Approximate values from a learned model

formula, theory, remark, work of interfacial separation [J m-2]
hexagonal MoTe2(0001)/SiO2(101) [P41212] junction, ML-r2SCAN+rVV10, this method failed a lab check, 0.53
"rhombohedral HgIn(01-12)/hexagonal BeO(10-10) junction, lattice match 2", ML-r2SCAN+rVV10, this method failed a lab check, 0.49
β-YSF(0001)/wurtzite-stannite Cu2ZnSiS4(110) junction, ML-r2SCAN+rVV10, this method failed a lab check, 0.52
Pnma Co2Si(001) on Pbca ZnAs(001), ML-r2SCAN+rVV10, this method failed a lab check, 2.15
α-W(110)/cubic Cu3NbS4(110) junction, ML-r2SCAN+rVV10, this method failed a lab check, 2.41
Fm-3m La(111) on Pbca PdS2(001), ML-r2SCAN+rVV10, this method failed a lab check, 2.92
R3c ZnSnO3(11-20) on Pnma Sb2Se3(100), ML-r2SCAN+rVV10, this method failed a lab check, 0.63
Pm-3m Ba3SnO(100) on P4/nmm LaSF(001), ML-r2SCAN+rVV10, this method failed a lab check, 0.99
C2/m HgCdO2(100) on Pna21 ZnCl2(010), ML-r2SCAN+rVV10, this method failed a lab check, 0.70
"tetragonal V3B2(100)/orthorhombic CaZrO3(010) junction, lattice match 4", ML-r2SCAN+rVV10, this method failed a lab check, 2.71
rhombohedral CdCl2(0001)/monoclinic HgCdO2(100) junction, ML-r2SCAN+rVV10, this method failed a lab check, 0.28
rutile IrO2(100)/RbRhO2(0001) [R-3m] junction, ML-r2SCAN+rVV10, this method failed a lab check, 1.19
I4/mcm Ta2Ni(110) on P-3m1 SrZn2P2(0001), ML-r2SCAN+rVV10, this method failed a lab check, 3.28
Pm-3m RuAl(100) on P4/nmm SnO(001), ML-r2SCAN+rVV10, this method failed a lab check, 2.83
hexagonal SrPd5(0001)/cubic AgCl(110) junction, ML-r2SCAN+rVV10, this method failed a lab check, 1.70
Pnma MoO3(100) on P63mc GaN(10-10), ML-r2SCAN+rVV10, this method failed a lab check, 0.58